compound, symmetry, functional, effective mass (holes) [m_e]
potassium silver niobium sulfide K3Ag3Nb2S8, C2/c, ML-r²SCAN+rVV10, 1.96
Ba2GeSe4, P21/m, ML-r²SCAN+rVV10, 0.72
bismuth gallium zirconium oxide BiGaZrO5, C2/c, ML-r²SCAN, 1.19
SnSb2Se5, P1, ML-r²SCAN+rVV10, 1.11
Sr3BN3, P4/mmm, ML-r²SCAN, 0.85
SrPbSiS4, P3m1, ML-r²SCAN+rVV10, 1.17
FeH10N8O12, P-1, ML-r²SCAN+U+rVV10, 9.7
strontium tungstate (SrWO4), I4_1/amd, ML-r²SCAN, 4.4